Estimated by a model fitted to DFT

According to ML-predicted r²SCAN+rVV10, tetragonal Ta$_2$Si (101) on top of orthorhombic NiFe$_2$O$_4$ (100) [spinel (110)] (remark: this method failed a lab check: work of separation) has a work of separation of 2.9 J/m².

According to ML-predicted r²SCAN+rVV10, orthorhombic CuSe$_2$ (001) on top of trigonal Ti$_3$O (10$\bar{1}$0) has a work of separation of 3.95 J/m².

According to ML-predicted r²SCAN+rVV10, I4/mcm Pt3Ge(211) on P-6m2 NbN(10-10) has a work of separation of 2 J/m².

According to ML-predicted r²SCAN+rVV10, I4/m Zr5Te4(110) on Pnnm CuSe2(001) has a work of separation of 1.35 J/m².

According to ML-predicted r²SCAN+rVV10, trigonal Ta$_2$C (10$\bar{1}$0) on top of cubic ThSe (100) has a work of separation of 3.42 J/m².

At the ML-predicted r²SCAN+rVV10 level, monoclinic NbTe$_2$ (20$\bar{1}$) on top of monoclinic Nb$_2$Se (001) shows a work of separation of 0.79 J/m².

At the ML-predicted r²SCAN+rVV10 level, hexagonal Zr$_3$Al$_3$C$_5$ (0001) on top of hexagonal La (0001) shows a work of separation of 2.2 J/m².

According to ML-predicted r²SCAN+rVV10, W (110) (Pm$\bar{3}$n) on top of cubic HoTl (100) has a work of separation of 3.86 J/m².

At the ML-predicted r²SCAN+rVV10 level, Fm-3m ScB12(110) on Im-3m Cr(110) shows a work of separation of 5.41 J/m².

According to ML-predicted r²SCAN+rVV10, Pnma Cr3C2(100) on Pm-3m ScPd3(100) has a work of separation of 3.83 J/m².

At the ML-predicted r²SCAN+rVV10 level, Pb(001) on HfO2(210) (polar orthorhombic hafnia structure) (remark: this method failed a lab check: a work of adhesion's change between two substrates) shows a work of separation of 0.63 J/m².

At the ML-predicted r²SCAN+rVV10 level, P4/mmm NbIr(101) on F-43m ScPdSb(110) (remark: this method failed a lab check: work of separation) shows a work of separation of 2.86 J/m².

According to ML-predicted r²SCAN+rVV10, cubic HoTl (100) on top of cubic SrS (100) (remark: this method failed a lab check: work of separation) has a work of separation of 1.07 J/m².

According to ML-predicted r²SCAN+rVV10, tetragonal Hf$_3$Si$_2$ (110) on top of cubic Al (111) has a work of separation of 3.54 J/m².

At the ML-predicted r²SCAN+rVV10 level, tetragonal IrO$_2$ (101) on top of orthorhombic RbO (001) (remark: this method failed a lab check: work of separation) shows a work of separation of 0.57 J/m².

At the ML-predicted r²SCAN+rVV10 level, cubic Ag (111) on top of tetragonal MnPt (110) shows a work of separation of 2.65 J/m².

At the ML-predicted r²SCAN+rVV10 level, the Tl (0001)/WO$_3$ (010) interface (remark: this method failed a lab check: a work of adhesion's change between two substrates) shows a work of separation of 0.57 J/m².

According to ML-predicted r²SCAN+rVV10, cubic LaMg$_2$ (100) on top of cubic Ir (100) has a work of separation of 4.38 J/m².

According to ML-predicted r²SCAN+rVV10, cubic NbC (100) on top of hexagonal Nb$_4$AlC$_3$ (0001) has a work of separation of 3.81 J/m².

At the ML-predicted r²SCAN+rVV10 level, P63/mmc MnSb(10-10) on I4/mmm In(101) shows a work of separation of 1.09 J/m².

According to ML-predicted r²SCAN+rVV10, tetragonal BiOF (001) on top of cubic Y$_2$Ti$_2$O$_7$ (100) has a work of separation of 0.69 J/m².

According to ML-predicted r²SCAN+rVV10, Pm-3m ZrIr3(111) on Pcca BiGaO3(010) (remark: this method failed a lab check: work of separation) has a work of separation of 1.18 J/m².

According to ML-predicted r²SCAN+rVV10, the Ca (111)/Ta$_2$C (01$\bar{1}$2) interface (remark: this method has passed no lab check, and failed one on pairs that react) has a work of separation of 2.23 J/m².

According to ML-predicted r²SCAN+rVV10, Pnma NiSi(111) on Cmcm Nb2B3(010) has a work of separation of 4.5 J/m².

According to ML-predicted r²SCAN+rVV10, Pt(111) on AlF3(10−10) (rhombohedral trifluoride structure) (remark: this method failed a lab check: a work of adhesion's change between two substrates) has a work of separation of 0.28 J/m².

According to ML-predicted r²SCAN+rVV10, orthorhombic Y$_4$C$_5$ (110) on top of orthorhombic Ba$_2$ZnSb$_2$ (010) (remark: this method failed a lab check: work of separation) has a work of separation of 0.87 J/m².

At the ML-predicted r²SCAN+rVV10 level, cubic AlSb (110) on top of orthorhombic RuAs$_2$ (001) shows a work of separation of 1.45 J/m².

At the ML-predicted r²SCAN+rVV10 level, orthorhombic CaTiO$_3$ (001) on top of cubic Si (100) shows a work of separation of 1.37 J/m².

According to ML-predicted r²SCAN+rVV10, cubic PaAs (100) on top of tetragonal MgF$_2$ (100) (remark: this method failed a lab check: work of separation) has a work of separation of 0.56 J/m².

According to ML-predicted r²SCAN+rVV10, Fm-3m AcH2(111) on I4/mmm Dy2O2Te(101) (remark: this method failed a lab check: work of separation) has a work of separation of 1.19 J/m².

At the ML-predicted r²SCAN+rVV10 level, P6/mmm YB2(10-10) on Pnma LaScO3(100) (remark: this method failed a lab check: work of separation) shows a work of separation of 2.35 J/m².

At the ML-predicted r²SCAN+rVV10 level, the Rh (001)/ZrC (001) interface (remark: this method has passed no lab check, and failed one on pairs that react) shows a work of separation of 3.72 J/m².